Surrogate-model predictions

| compound | method | remark | work of separation [J/m^2] |
|---|---|---|---|
| Im-3m Fe(110) on Cmcm CaTi2O4(001) | ML-r2SCAN+rVV10 | - | 2.76 |
| GaP(111)B deposited on hexagonal Si$_3$N$_4$(0001) | ML-r2SCAN+rVV10 | - | 2.55 |
| TiC(001)/Ca(001) interface | ML-r2SCAN+rVV10 | this method has passed no lab check, and failed one on pairs that react | 1.58 |
| RuAl(110) deposited on MgAl$_2$C$_2$(0001) | ML-r2SCAN+rVV10 | this method failed a lab check: work of separation | 2.64 |